ML estimates for possibly hypothetical materials

According to ML-r2SCAN+rVV10, TaNbNiSe6 (space group P3, no. 143) has a reflectivity (550 nm) of 36.3 %.